Surrogate-model predictions

According to estimated HSE06, a nearest-neighbor Cl_Si–Te_Si pair in 4H-silicon carbide (remark: shallow levels aren't counted) has a (+1/+2) level relative to the valence band maximum of 1.56 eV.